Machine-learning estimates, not calculations

We ran surrogate HSE on the Sn–N complex (Sn_Hf–N_i) in monoclinic hafnia (remark: shallow levels aren't counted) and found that its (3−/5−) CTL below the CBM is 0.57 eV.
When the Sn–Fe complex (Sn_Zr–Fe_i) in m-zirconium dioxide is calculated with estimated HSE, the pairing energy (energy released on pairing) for Sn_Zr[0] + Fe_i[2+] → (Sn_Zr–Fe_i)[2+] is 0.28 eV.
We ran surrogate HSE on Mg on C's site next to interstitial Cu in C in Fd-3m (remark: shallow levels aren't counted) and found that its acceptor ionization energy (0/−) is 2.34 eV.
We ran ML-predicted HSE on the Ge–Sn complex (GeAl–SnAl) in alpha-aluminum oxide in R-3c and found that its pairing energy (energy released on pairing) for neutral pair from neutral constituents is 1.45 eV.
When the Cl–N complex (Cl_i–N_i) in beta-gallium(III) oxide in C2/m is calculated with ML-predicted HSE (remark: shallow levels aren't counted), the (2+/+) CTL above the VBM is 1.99 eV.
When the Be–Be complex (Be_Si–Be_i) in alpha-quartz silica in P3221 is calculated with ML-HSE, the pairing energy (energy released on pairing) for Be_Si[2−] + Be_i[2+] → (Be_Si–Be_i)[0] is 4.61 eV.
We ran estimated HSE on the Sc–Sr complex (ScIn–SrZn) in IGZO in P2/m (an ordered alloy) and found that its pairing energy (energy released on pairing) for Sc_In[0] + Sr_Zn[0] → (Sc_In–Sr_Zn)[0] is 0.08 eV.
We ran ML-predicted r²SCAN on I migration by the vacancy mechanism in SiC in F-43m (3C, on C's site, paired with a vacancy of C, charge -1) and found that its migration barrier is 4.71 eV.
When the vacancy–Li complex (V_O–Li_i) in hexagonal lanthana is calculated with ML-predicted HSE (remark: shallow levels aren't counted), the (3+/2+) CTL above the VBM is 3.57 eV.
We ran estimated HSE on a vacancy of As next to interstitial Li in zinc-blende GaAs in F-43m (remark: shallow levels aren't counted) and found that its (0/2−) CTL above the VBM is 1.24 eV.
When the Ga–O complex (GaSi–ON) in disilicon dinitride oxide in Cmc21 is calculated with surrogate HSE (remark: shallow levels aren't counted), the (+/0) CTL above the VBM is 0.02 eV.
We ran ML-predicted r²SCAN on O diffusing interstitially in zinc-blende indium phosphide in F-43m (q = -2) and found that its migration barrier is 1.84 eV.
When the Ti–Mn complex (Ti_B–Mn_i) in c-boron nitride is calculated with estimated HSE, the pairing energy (energy released on pairing) for Fermi energy at the conduction band edge is 1.56 eV.
When Al on Si's site next to Zn on Si's site in beta-Si3N4 in P63/m is calculated with estimated HSE, the pairing energy (energy released on pairing) for Al_Si[−] + Zn_Si[2−] → (Al_Si–Zn_Si)[3−] is -1.31 eV.
We ran surrogate HSE on the Al–C complex (AlHf–CO) in hafnium silicate in I41/amd and found that its pairing energy (energy released on pairing) for Al_Hf[−] + C_O[6+] → (Al_Hf–C_O)[5+] is 3.7 eV.
When diffusion of the Sn_Cd-V_Cd complex in zinc-blende cadmium telluride in F-43m (q = -2) is calculated with estimated HSE, the migration barrier is 1.43 eV.
We ran estimated r²SCAN on diffusion of the Y_Zn-V_Zn complex in zinc-blende ZnS in F-43m (q = -1) and found that its migration barrier is 1.58 eV.
We ran ML-HSE on the Cl–Na complex (Cl_i–Na_i) in diamond cubic silicon (remark: shallow levels aren't counted) and found that its (+/0) CTL above the VBM is 0.86 eV.
We ran estimated HSE on the Ta–H complex (Ta_Ga–H_i) in wurtzite gallium nitride in P63mc (remark: shallow levels aren't counted) and found that its (3+/+) CTL below the CBM is 1.57 eV.
When B diffusing interstitially in rock-salt magnesium oxide in Fm-3m (q = +1) is calculated with ML-estimated r²SCAN, the migration barrier is 1.92 eV.
We ran surrogate r²SCAN on Li migration by the interstitial mechanism in WS2 in P63/mmc (bulk 2H, charge +1) and found that its migration barrier is 0.65 eV.
When S diffusing interstitially in zircon-type ZrSiO4 in I41/amd (q = -2) is calculated with surrogate HSE, the migration barrier is 0.39 eV.
We ran ML-predicted HSE on a defect pair of Sb substituting for Si and vanadium substituting for Ge in zinc-blende SiGe in F-43m (an ordered alloy) (remark: shallow levels aren't counted) and found that its (2+/0) CTL above the VBM is 0.13 eV.
When Zn on Ga's site next to interstitial F in zinc-blende GaP in F-43m is calculated with surrogate HSE, the pairing energy (energy released on pairing) for Zn_Ga[−] + F_i[+] → (Zn_Ga–F_i)[0] is 0.58 eV.